These calculated values have been blurred a little, so none is exact

approximate HSE06 predicts that a nearest-neighbor Al_Si–Li_i pair in low quartz (SiO2) has a (0/+1) defect level above the top of the valence band of 0.18 eV.
approximate HSE06 gives a nearest-neighbor C_O–Y_Zr pair in monoclinic ZrO2 (remark: C_O–Y_Zr(+5) may not be converged) a (+3/+5) defect level above the top of the valence band of 2.32 eV.
approximate HSE06 gives a nearest-neighbor Mg_Si–P_C pair in 4H-SiC a (+1/+2) defect level above the top of the valence band of -0.05 eV.
approximate HSE06 gives a nearest-neighbor Ge_Si–V_N pair in beta-Si3N4 a (-3/-2) defect level above the top of the valence band of 5.13 eV.
approximate HSE06 predicts that a nearest-neighbor N_O–Y_Hf pair in ferroelectric orthorhombic HfO2 has a (-2/0) defect level above the top of the valence band of 1.46 eV.
approximate HSE06 predicts that a nearest-neighbor Mg_Al–Ti_Al pair in alpha-Al2O3 has a (-1/0) defect level above the top of the valence band of 5.07 eV.
approximate HSE06 gives S on As's site next to Si on Ga's site in zinc-blende GaAs (F-43m) a (0/+1) defect level above the top of the valence band of 1.2 eV.
approximate HSE06 predicts that Al on Si's site next to N on O's site in Si2N2O (Cmc21) has a (-1/0) defect level above the top of the valence band of 1.6 eV.
approximate HSE06 predicts that Ca on Y's site next to Ge on Y's site in cubic Y2O3 (Ia-3) has a (-2/0) defect level above the top of the valence band of 4.28 eV.
approximate HSE06 predicts that a nearest-neighbor Ca_Ga–H_i pair in GaN has a (0/+1) defect level above the top of the valence band of -0.15 eV.
approximate HSE06 gives B on Si's site next to La on Hf's site in HfSiO4 (I41/amd) a (-1/0) defect level above the top of the valence band of 1.75 eV.
approximate HSE06 predicts that N on O's site next to Si on Ga's site in InGaZnO4 (P2/m) (an ordered alloy) has a (+2/+3) defect level above the top of the valence band of 0.73 eV.
approximate HSE06 gives a vacancy of N next to interstitial H in wurtzite AlN (P63mc) a (-1/0) defect level above the top of the valence band of 5.41 eV.
approximate HSE06 gives a nearest-neighbor Be_C–O_C pair in cubic C (Fd-3m, no. 227) a (0/+1) defect level above the top of the valence band of 0.45 eV.
approximate HSE06 predicts that a nearest-neighbor N_O–Ta_Sn pair in cassiterite (SnO2) has a (0/+1) defect level above the top of the valence band of 1.77 eV.
approximate HSE06 gives P on Te's site next to a vacancy of Zn in ZnTe (F-43m) (remark: the host may rearrange around P_Te–v_Zn(+1); P_Te–v_Zn can rearrange into a lower defect) a (-1/+1) defect level above the top of the valence band of 0.53 eV.
approximate HSE06 gives a nearest-neighbor Pt_Si–F_i pair in Si a (0/+1) defect level above the top of the valence band of 0.3 eV.
approximate HSE06 gives a nearest-neighbor Si_La–Y_La pair in hexagonal La2O3 (P-3m1, no. 164) (remark: Si_La–Y_La(-1) has rearranged away from the named sites; the host may rearrange around Si_La–Y_La(-1)) a (-1/+1) defect level above the top of the valence band of 4.89 eV.